Approximate values: calculated results with some random noise added.

Method: approximate r2SCAN+rVV10 with HSE06 band edges; property: valence band offset ΔE_v (positive if lower in the substrate); structure: a NaScO2(10-14)/MnTe(10-10) stack; value: about -0.41 eV.
The predicted complex binding energy (positive = bound) for neutral defects for Ga_Zn-N_O in wurtzite OZn (#186), using approximate HSE06, is about 2.50 eV.
If you need the metastable transition level ε(-1/-2) measured from the VBM for Al on Zr's site next to Sc on Zr's site in monoclinic ZrO2 (P21/c), approximate HSE06 gives about 1.2 eV.
Here the conduction band offset ΔE_c (positive if lower in the substrate) for a SiO2(001) (P41212)/RbLaO2(10-14) stack is given by approximate r2SCAN+rVV10 with HSE06 band edges as about -1.25 eV.
The approximate r2SCAN+rVV10 work of separation for Cr2AlC(10-10)/SrCN2(11-20) (remark: this method failed a lab check: work of separation) is about 0.8 J/m².
With the approximate r²SCAN functional, the free energy of grain boundary segregation for a solid solution of cadmium in molybdenum at a temperature of 500 K works out to -1.0 eV.
Approximate HSE06+SOC | the interface of InP with InxAl1−xAs (x = 0.125), pseudomorphic on InP(001) | conduction band offset ΔE_c (positive if lower in the first layer) | about 0.18 eV
The approximate r²SCAN value of the free energy of grain boundary segregation for Tc in Mo at 400 K is about -0.80 eV.
The approximate r2SCAN (VASP, on a learned potential's structure, cutoff ev: 450, mesh ang: 32, semicore: True) result for the segregation energy normalised per defect of Rh Σ11(113) GB + O (interstitial, site 1) is -1.0 eV.
Property: segregation energy relative to bulk silicon; system: interstitial oxygen at the interface of Si0.5Ge0.5 grown on (001)-oriented silicon (1.69×10¹⁴ per cm²) (remark: the alloy is an ordered stand-in); approximate r²SCAN value: -0.06 eV.
Next is Y_Ca-F_i in CaF2 (#225) (remark: the host may rearrange around Y_Ca–F_i(-1); the host may rearrange around Y_Ca–F_i(-2)), where approximate PBE0 puts the transition level ε(-1/-2) measured from the VBM at about 9.7 eV.
In approximate HSE06, the three-dimensional migration energy associated with interstitial Pt diffusion in O3Y2 (#206, bixbyite, q = 0) is 1.91 eV.
